Surrogate-model predictions

A Sn–Na defect pair (Sn_{Hf}–Na_{i}) in baddeleyite-type HfO2 was studied in ML-HSE06, where its E_b for E_F at midgap (energy released on pairing) equals 0.19 eV.
Within ML-HSE06, substitutional vanadium on the Si site adjacent to interstitial Co in 4H-CSi is found to have an E_b for neutral defects (energy released on pairing) of 1.85 eV.
Within estimated HSE06, a C–Sr defect pair (C_{O}–Sr_{Si}) in α-quartz O2Si is found to have an E_b for E_F at the VBM (energy released on pairing) of 5.44 eV.
Within ML-HSE06, a Sn–Li defect pair (Sn_{Zr}–Li_{i}) in monoclinic O2Zr is found to have an E_b for (Sn_{Zr}–Li_{i})′ from Sn_{Zr}′′ + Li_{i}^• (energy released on pairing) of 0.67 eV.
Within ML-predicted HSE06, a C–Cu defect pair (C_{O}–Cu_{Zr}) in HfO4Zr (Pc) (an ordered alloy) is found to have an E_b for neutral defects (energy released on pairing) of 6.86 eV.
A Te–W defect pair (Te_{As}–W_{Ga}) in zincblende AsGa was studied in estimated HSE06, where its E_b for neutral defects (energy released on pairing) equals 0.77 eV.
Within ML-HSE06, a S–Cu defect pair (S_{N}–Cu_{i}) in h-BN is found to have an E_b for (S_{N}–Cu_{i})^× from S_{N}^• + Cu_{i}′ (energy released on pairing) of 2.32 eV.
Cl on O's site next to W on Ga's site in beta-Ga2O3 (C2/m) was studied in surrogate HSE06, where its E_b for Fermi level at the host's own trapped hole's level (energy released on pairing) equals -1.38 eV.
A C–Fe defect pair (C_{i}–Fe_{i}) in Si-I was studied in ML-predicted HSE06, where its E_b for neutral defects (energy released on pairing) equals 1.5 eV.
An In–Sn defect pair (In_{Al}–Sn_{Al}) in sapphire (Al2O3) was studied in ML-predicted HSE06, where its E_b for neutral defects (energy released on pairing) equals 0.08 eV.
Interstitial Li adjacent to interstitial vanadium in diamond-cubic Ge (Fd-3m) was studied in ML-predicted HSE06, where its E_b for (Li_{i}–vanadium_{i})^• from Li_{i}^• + vanadium_{i}^× (energy released on pairing) equals 0.38 eV.
A Hf–Te defect pair (Hf_{Al}–Te_{N}) in wurtzite AlN was studied in estimated HSE06, where its E_b for (Hf_{Al}–Te_{N})^•• from Hf_{Al}^• + Te_{N}^• (energy released on pairing) equals -0.45 eV.
Al on C's site next to interstitial F in C (Fd-3m) was studied in surrogate HSE06, where its E_b for E_F at midgap (energy released on pairing) equals -0.42 eV.
Within ML-predicted HSE06, a H–Sn defect pair (H_{Si}–Sn_{Ge}) in zincblende GeSi (an ordered alloy) is found to have an E_b for (H_{Si}–Sn_{Ge})′ from H_{Si}′ + Sn_{Ge}^× (energy released on pairing) of 0.74 eV.
A Cl–vacancy defect pair (Cl_{O}–Va_{Ti}) in tetragonal O3SrTi was studied in estimated HSE06, where its E_b for neutral defects (energy released on pairing) equals 3.28 eV.
Be on In's site next to Sn on In's site in bixbyite In2O3 (Ia-3) was studied in surrogate HSE06, where its E_b for (Be_{In}–Sn_{In})^• from Be_{In}^× + Sn_{In}^• (energy released on pairing) equals 0.15 eV.